# A fitted model's guesses for materials that may not exist

Q: What does ML-r²SCAN+rVV10 give for amorphous Si64N36 oxynitride with 41% N (remark: a learned potential made the glass)?
A: The per-atom formation energy is -1.71 eV per atom.

Q: What does ML-r²SCAN+rVV10 give for amorphous Zr79W21 oxide (remark: a learned potential made the glass)?
A: The per-atom formation energy is -3.28 eV per atom.

Q: What does ML-r²SCAN+rVV10 give for Si₀.₅₃Al₀.₄₇O₀.₉₉₆N₀.₅₁₃ glass (remark: a learned potential made the glass)?
A: The per-atom formation energy is -2.36 eV per atom.

Task: estimate the ML-r²SCAN+rVV10 result for Si₁₃C₂₄N₁₁H₅₂ glass (density 2.484 g/cm³) (remark: a learned potential made the glass).
Answer: per-atom formation energy -0.14 eV per atom

Task: estimate the ML-r2SCAN result for glassy W₆₆Mo₂₉Ta₅ (remark: a learned potential made the glass).
Answer: per-atom formation energy 0.38 eV per atom

Q: What does ML-r²SCAN+rVV10 give for amorphous Ti63Zr37 oxide (remark: a learned potential made the glass)?
A: The per-atom formation energy is -3.44 eV per atom.

Q: What does ML-r²SCAN+rVV10 give for 50TeO₂-50WO₃ glass (mol%) (remark: a learned potential made the glass)?
A: The per-atom formation energy is -1.72 eV per atom.

Q: What does ML-r²SCAN+rVV10 give for amorphous Si41Zr27B17Al15 oxide (remark: a learned potential made the glass)?
A: The per-atom formation energy is -3.09 eV per atom.

Q: What does ML-r²SCAN+rVV10 give for As₂₅In₃₂Te₄₃ glass (remark: a learned potential made the glass)?
A: The per-atom formation energy is -0.17 eV per atom.

Task: estimate the ML-r²SCAN+rVV10 result for amorphous Pb30La26Al25Zr19 oxide (remark: a learned potential made the glass).
Answer: per-atom formation energy -2.96 eV per atom

Q: What does ML-r²SCAN+rVV10 give for Si₀.₃₈Mg₀.₃₁Y₀.₁₉Al₀.₁₂O₀.₈₃₃N₀.₄₆₈ glass (remark: a learned potential made the glass)?
A: The per-atom formation energy is -2.49 eV per atom.

Task: estimate the ML-r²SCAN+rVV10 result for Si₀.₈₉Ba₀.₁₁O₀.₄₆₇N₀.₉₄₉ glass (remark: a learned potential made the glass).
Answer: per-atom formation energy -1.68 eV per atom

Q: What does ML-r²SCAN+rVV10 give for amorphous Te36Ge18S38Se8 (remark: a learned potential made the glass)?
A: The per-atom formation energy is -0.10 eV per atom.

Task: estimate the ML-r²SCAN+rVV10 result for amorphous Al50Zr23Hf20Y7 oxynitride with 46% N (remark: a learned potential made the glass).
Answer: per-atom formation energy -2.52 eV per atom

Task: estimate the ML-r²SCAN+rVV10 result for As₄₅Zn₃₁Ga₂₄ glass (remark: a learned potential made the glass).
Answer: per-atom formation energy -0.16 eV per atom

Task: estimate the ML-r²SCAN+rVV10 result for 81SiO₂-19SnO₂ glass (mol%) (remark: a learned potential made the glass).
Answer: per-atom formation energy -2.69 eV per atom

Task: estimate the ML-r²SCAN+rVV10 result for amorphous Sb66Al24Ge10 oxide (remark: a learned potential made the glass).
Answer: per-atom formation energy -1.82 eV per atom

Task: estimate the ML-r²SCAN+rVV10 result for boron bismuth oxynitride glass (Bi/(B+Bi) = 0.48, N/(N+O) = 0.24) (remark: a learned potential made the glass).
Answer: per-atom formation energy -1.62 eV per atom

Task: estimate the ML-r2SCAN result for glassy Co₄₂B₃₇Ta₉Fe₁₂ (remark: a learned potential made the glass).
Answer: per-atom formation energy -0.09 eV per atom

Task: estimate the ML-r²SCAN+rVV10 result for amorphous Sr47Mo28La25 oxide (remark: a learned potential made the glass).
Answer: per-atom formation energy -3.06 eV per atom

Q: What does ML-r²SCAN+rVV10 give for 49.3Bi₂O₃-50.7TiO₂ glass (mol%) (remark: a learned potential made the glass)?
A: The per-atom formation energy is -2.10 eV per atom.

Q: What does ML-r²SCAN+rVV10 give for Ga₃₀Ge₁₀Si₁₀S₅₀ glass (remark: a learned potential made the glass)?
A: The per-atom formation energy is -0.48 eV per atom.

Q: What does ML-r²SCAN+rVV10 give for La₀.₇₂Si₀.₁₅Zr₀.₁₃O₁.₄₉₇N₀.₀₉₆ glass (remark: a learned potential made the glass)?
A: The per-atom formation energy is -3.50 eV per atom.

Q: What does ML-r²SCAN+rVV10 give for amorphous Zr48N30Mg22 at 1.833 g/cm³ (remark: a learned potential made the glass)?
A: The per-atom formation energy is -0.90 eV per atom.